potassium scandium telluride K₃Sc₄Te₈ (P6₃/mmc) / ML-r2SCAN+rVV10 / bulk modulus K: 31.1 GPa
In(101)–YAlO₃(001) interface / ML-r2SCAN+rVV10 (remark: this method failed a lab check) / work of separation W_sep: 0.73 J/m²
monoclinic ZnWO₄(010)/rock-salt MgO(100) interface / ML-r2SCAN+rVV10 (remark: this method failed a lab check) / work of separation W_sep: 0.95 J/m²
lithium calcium oxide Li₄Ca₃O₅ (R3̄m) / ML-HSE06, on the structure from r2SCAN+U / electronic contribution to the dielectric constant: 3.10